PaTaO5 (C2/c) by ML-r2SCAN -> mean electron mass 4.2 electron masses
In0.375Ga0.625P0.125Sb0.875/Al0.5625Ga0.4375As0.125Sb0.875 on InAs0.625P0.375(001) by ML-HSE06 with spin–orbit coupling (remark: this method failed a lab check) -> electron barrier from the first layer into the second 0.51 eV